Surrogate-model predictions for real and hypothetical materials:

When Ba6RuSn2 [Fm-3m] is calculated with ML-r2SCAN meta-GGA (remark: without LO-TO splitting), the maximum zone-center phonon frequency (no LO-TO splitting) is 136 cm⁻¹.
When BaRaNi₂O₄ [C2] is calculated with ML-r²SCAN+U (remark: without LO-TO splitting), the maximum zone-center phonon frequency (no LO-TO splitting) is 635 cm⁻¹.
When Ba₂MnTiO₆ [R-3m] is calculated with ML-r²SCANh (remark: without LO-TO splitting), the maximum zone-center phonon frequency (no LO-TO splitting) is 760 cm⁻¹.
When NiSn₂GeBRh₂ [Amm2] is calculated with ML-r2SCAN meta-GGA (remark: without LO-TO splitting), the maximum zone-center phonon frequency (no LO-TO splitting) is 639 cm⁻¹.